1. AlSc2Sb [Amm2]: ML-r2SCAN+rVV10 interband ε2 (3 eV) 12.2
2. Ir3Ca2S8 [C2/m]: ML-r2SCAN meta-GGA largest spin moment within a sphere 0.30 μB
3. PdCoSr2O4 (110) surface [P4/mmm]: ML-r2SCAN meta-GGA tensile surface stress averaged over directions 0.80 N/m
4. Li2BeO2 [Pmma]: ML-DD-r2SCANH with spin-orbit coupling excess of the least direct gap over the band gap by DD-r2SCANH 0.042 eV